# ML estimates for materials that may not exist (not first-principles results)

Task: estimate the ML-r²SCAN result for amorphous SiO2/HfO2 with an oxide layer of 50% Ta and 50% W, at 3.6×10¹⁴ cations/cm² (remark: a learned potential made the glass; this method failed a lab check; the HfO2 is largely crystalline).
Answer: threshold shift -0.231 V

Task: estimate the ML-r²SCAN result for a-Al<sub>0.76</sub>B<sub>0.18</sub>Nb<sub>0.06</sub>O<sub>0.4</sub>N<sub>0.77</sub> (remark: a learned potential made the glass).
Answer: static dielectric constant 10.2